Compound	Theory	Remark	Formation energy per atom [eV/atom]
glassy Ge15Si22As20S43	ML-r²SCAN+D3	a learned potential made the glass	-0.29